Learned estimates of DFT results for real and hypothetical materials (not simulated directly).

[ML-DFT-r2SCAN] Ca3Ni4Ge4 in Immm: lowest plasmon = 14.5 eV